Rough figures, taken from calculations and perturbed at random

Q: What does approximate HSE06 give for Ca on Zr's site next to N on O's site in monoclinic ZrO2 (remark: Ca_Zr–N_O(-1) has rearranged away from the named sites; the host may rearrange around Ca_Zr–N_O(-1))?
A: The ε(-1/-3) − E_V is 2.64 eV.